Compound, Functional, Work of separation without relaxation [J m-2]
monolayer antimonene on Pt3Sn(111), ML-r²SCAN+rVV10, 1.66
Co(0001) contact to single-layer GeSe, ML-r²SCAN+rVV10, 2.50
Pd(111) contact to single-layer MoTe2, ML-r²SCAN+rVV10, 1.59
monolayer WS2 on Mg(10-10), ML-r²SCAN+rVV10, 0.50
NiSi2(111) contact to single-layer SnO, ML-r²SCAN+rVV10, 0.86
TiC(100) contact to single-layer InSe, ML-r²SCAN+rVV10, 0.36
ZrTe2 contact to single-layer HfSe2, ML-r²SCAN+rVV10, 0.24
As(0001) contact to single-layer PdS2, ML-r²SCAN+rVV10, 0.28
Zn(10-10) contact to single-layer α-In2Se3 (tetrahedral In down), ML-r²SCAN+rVV10, 0.31
Pb(100) contact to single-layer MoSSe (Se side down), ML-r²SCAN+rVV10, 0.38
monolayer MoSi2N4 on Ir(110), ML-r²SCAN+rVV10, 0.77
TaN(110) contact to single-layer PtS2, ML-r²SCAN+rVV10, 4.00